# A fitted model's guesses for possibly hypothetical materials (not calculations)

Within ML-r²SCAN+rVV10 with HSE06 band edges, Ba(110) on Nb2O5(110) (B-type pentoxide structure) is found to have an electron barrier of 0.2 eV.

V(110)/ilmenite-type MgTiO$_{3}$(0001) was studied in ML-r²SCAN+rVV10 with HSE06 band edges, where its electron barrier equals 0.4 eV.

Within ML-r²SCAN+rVV10 with HSE06 band edges, Ga(010)/olivine-type BeAl$_{2}$O$_{4}$(100) is found to have an electron barrier of 4.6 eV.

Nb(110)/scheelite-type CaWO$_{4}$(001) was studied in ML-r²SCAN+rVV10 with HSE06 band edges, where its electron barrier equals 1.1 eV.

Within ML-r²SCAN+rVV10 with HSE06 band edges, Ag(001)/M′-fergusonite-type YTaO$_{4}$($\bar{1}$11) is found to have an electron barrier of 1.6 eV.

Within ML-r²SCAN+rVV10 with HSE06 band edges, Bi(0001)/ZrO$_{2}$(001) (baddeleyite type) is found to have an electron barrier of 1.4 eV.

Pd(111)/rock salt-type LiCl(001) was studied in ML-r²SCAN+rVV10 with HSE06 band edges, where its electron barrier equals 4.3 eV.

Within ML-r²SCAN+rVV10 with HSE06 band edges, Li(110)/K2NiF4-type Sr$_{2}$TiO$_{4}$(001) is found to have an electron barrier of -0.1 eV.

Within ML-r²SCAN+rVV10 with HSE06 band edges, CuPd(110)/paratellurite-type TeO$_{2}$(100) is found to have an electron barrier of 1.9 eV.

Within ML-r²SCAN+rVV10 with HSE06 band edges, Ga(010) on CaO(001) (rock salt structure) is found to have an electron barrier of 2.9 eV.

Within ML-r²SCAN+rVV10 with HSE06 band edges, CuAu(101)/ZrO2-ended cubic perovskite-type BaZrO$_{3}$(001) is found to have an electron barrier of 2.0 eV.

Sn(100)/ZrO$_{2}$(110) (polar orthorhombic hafnia type) was studied in ML-r²SCAN+rVV10 with HSE06 band edges, where its electron barrier equals 1.9 eV.